Machine-learning estimates, not calculations

With estimated r2SCAN+rVV10, we obtain for Immm V3B4(112) on I4/mcm Ta2Ni(110) a work of separation of 5.2 J/m².
Calculations on a Na(110) coating on TiAl-terminated antiperovskite-structured Ti₃AlC(111) with estimated r2SCAN+rVV10 (remark: this method has passed no lab check, and failed one on pairs that react) yield a work of separation of 1.2 J/m².
Calculations on an orthorhombic CoGe₂(201)/B2 ThTe(110) stack with estimated r2SCAN+rVV10 yield a work of separation of 2 J/m².
Calculations on Pm-3m VRh3(100) on R32 Ni3S2(10-11) with estimated r2SCAN+rVV10 yield a work of separation of 3.3 J/m².
With estimated r2SCAN+rVV10, we obtain for a tetragonal NbPd₃(112)/cubic ZrMo₂(111) stack a work of separation of 4.6 J/m².
Calculations on I4/mmm Sr4As2O(001) on Pm-3m Ca3PN(100) with estimated r2SCAN+rVV10 yield a work of separation of 0.9 J/m².
With estimated r2SCAN+rVV10, we obtain for a B2 NdZn(110)/hexagonal MoSe₂(0001) stack (remark: this method failed a lab check: work of separation) a work of separation of 1.1 J/m².
With estimated r2SCAN+rVV10, we obtain for a hexagonal MoN(112̄0)/hexagonal perovskite Ba₅Ta₄O₁₅(0001) stack (remark: this method failed a lab check: work of separation) a work of separation of 1.6 J/m².
Calculations on a wurtzite-kesterite Ag₂ZnSiS₄(010)/scheelite-type SrZnF₄(101) stack with estimated r2SCAN+rVV10 yield a work of separation of 0.6 J/m².
Calculations on an orthorhombic Zr₂Se(100)/tetragonal La₂O₂Te(101) stack with estimated r2SCAN+rVV10 (remark: this method failed a lab check: work of separation) yield a work of separation of 0.7 J/m².
With estimated r2SCAN+rVV10, we obtain for Pm-3m TmAu(111) on P3121 GaPO4(0001) (remark: this method failed a lab check: work of separation) a work of separation of 3.3 J/m².
Calculations on a rhombohedral LiPb(011̄2)/orthorhombic TiSi(001) stack with estimated r2SCAN+rVV10 yield a work of separation of 1.4 J/m².
Calculations on a Cd(0001) coating on Co2Si-structured Ni₂Si(100) with estimated r2SCAN+rVV10 (remark: this method has passed no lab check, and failed one on pairs that react) yield a work of separation of 2 J/m².
Calculations on an anti-ThCr2Si2-type Gd₂BiO₂(001)/monoclinic Pd₇Se₂(001) stack with estimated r2SCAN+rVV10 yield a work of separation of 3.3 J/m².
Calculations on an Au(111) coating on HfO₂(001) (tetragonal zirconia type) with estimated r2SCAN+rVV10 (remark: this method failed a lab check: a work of adhesion's change between two substrates) yield a work of separation of 0.6 J/m².
With estimated r2SCAN+rVV10, we obtain for Pnma K2SO4(001) on Pm-3m CsPbCl3(100) a work of separation of 0.4 J/m².
Calculations on a Nowotny–Juza LiZnN(110)/monoclinic SrBiO₃(010) stack with estimated r2SCAN+rVV10 yield a work of separation of 1.6 J/m².
Calculations on a cubic PbS(110)/orthorhombic Rh₂S₃(010) stack with estimated r2SCAN+rVV10 yield a work of separation of 0.8 J/m².
Calculations on an orthorhombic Ca₃VN₃(010)/high-temperature hexagonal BaAl₂O₄(101̄0) stack with estimated r2SCAN+rVV10 yield a work of separation of 2.7 J/m².
Calculations on a cubic InP(110)/trigonal Mg₃Nb₆O₁₁(011̄2) stack with estimated r2SCAN+rVV10 yield a work of separation of 1.4 J/m².
Calculations on I4/mmm Y2BiO2(103) on P3121 Te(10-10) with estimated r2SCAN+rVV10 (remark: this method failed a lab check: work of separation) yield a work of separation of 0.7 J/m².
Calculations on a β-MoTe₂(001)/tetragonal PtS(100) stack with estimated r2SCAN+rVV10 (remark: this method failed a lab check: work of separation) yield a work of separation of 1.1 J/m².
With estimated r2SCAN+rVV10, we obtain for a hexagonal Ti₂GaC(0001)/tetragonal WSi₂(001) stack a work of separation of 4.7 J/m².
With estimated r2SCAN+rVV10, we obtain for P-3m1 ZrSe2(0001) on P63/mmc K3Sb(0001) a work of separation of 0.6 J/m².
With estimated r2SCAN+rVV10, we obtain for a tetragonal Pt₂Si(100)/orthorhombic NiSi(111) stack a work of separation of 3.1 J/m².
Calculations on a B2 PrHg(110)/rhombohedral BaSnF₆(112̄0) stack with estimated r2SCAN+rVV10 (remark: this method failed a lab check: work of separation) yield a work of separation of 1.5 J/m².
Calculations on a fluorite-type PtIn₂(111)/L12 ScRh₃(110) stack with estimated r2SCAN+rVV10 yield a work of separation of 3.2 J/m².
With estimated r2SCAN+rVV10, we obtain for a CuAu(101) coating on N-terminated TaN(101̄2) (tungsten carbide type) (remark: this method has passed no lab check, and failed one on pairs that react) a work of separation of 1.5 J/m².
With estimated r2SCAN+rVV10, we obtain for Ca(111) on Y2SiO5(001) (X2 oxyorthosilicate structure) (remark: this method failed a lab check: a work of adhesion's change between two substrates) a work of separation of 1.1 J/m².
With estimated r2SCAN+rVV10, we obtain for an antifluorite Na₂O(110)/hexagonal SrAgP(101̄0) stack a work of separation of 0.7 J/m².
Calculations on Fm-3m HgF2(110) on Cmce BaSiN2(010) with estimated r2SCAN+rVV10 yield a work of separation of 1.3 J/m².
Calculations on a monoclinic TaSe₃(102̄)/CrB-type TaB(111) stack with estimated r2SCAN+rVV10 yield a work of separation of 1.6 J/m².